formula; space group; functional; result
cubic Al21Au34Zn3; I-43m; ML-r2SCAN; resistivity at 300 K 22.4 μΩ cm
orthorhombic CaO10P2Sn2; Fddd; ML-r2SCAN; shear modulus 61 GPa
orthorhombic CaGaSrZn; Amm2; ML-r2SCAN; plasma frequency 3.45 eV
MgZn2Se3; Cc; ML-r²SCAN+rVV10; hole mass 0.87 m_e